Estimated by a model fitted to DFT

Q: What does ML-estimated HSE give for a defect pair of Te incorporated on the O sublattice and Si incorporated on the Ti sublattice in anatase O2Ti?
A: The E_b (energy released on pairing) for (Si_Ti-Te_O)•••• from Si_Ti× + Te_O•••• is 1.14 eV.

Task: estimate the estimated HSE result for a defect pair of Cr at an interstitial site and a vacant Si site in quartz (O2Si) (space group P3_221).
Answer: E_b (energy released on pairing) for (Va_Si-Cr_i)′′′′ from Va_Si′′′′ + Cr_i× 2.37 eV

Q: What does ML-predicted HSE give for Sb on Si's site next to interstitial N in 4H-SiC (space group P63mc)?
A: The E_b (energy released on pairing) for (Sb_Si-N_i)•• from Sb_Si• + N_i• is -0.75 eV.

Task: estimate the ML-HSE result for Y on Hf's site next to interstitial O in HfO2 (space group Pca21).
Answer: E_b (energy released on pairing) for (Y_Hf-O_i)•• from Y_Hf× + O_i•• 0.67 eV